Surrogate-model predictions

{"formula": "zinc-blende BN", "case": "P on N's site next to Y on B's site", "xc": "ML-HSE06", "equilibrium binding energy at the valence band's top [eV]": 1.44}
{"formula": "rutile SnO2", "case": "C occupying one Sn site next to the Be_Sn substitutional defect", "xc": "ML-predicted HSE06", "remark": "shallow levels aren't counted", "position of the +1/0 level above the VBM [eV]": 0.79}